Estimates from a network trained on simulations for real and hypothetical materials (not simulated directly).

ML-r2SCAN with HSE06's shift run on non-crystalline 93.6SiO2-4.8Al2O3-1.6P2O5 (mol%) (remark: a learned potential made the glass; this method failed a lab check) finished: estimated Tauc gap = 7.6 eV
ML-r2SCAN with HSE06's shift run on non-crystalline 38.9Nb2O5-31.9SiO2-29.2TiO2 (mol%) (remark: a learned potential made the glass; this method failed a lab check) finished: estimated Tauc gap = 4.3 eV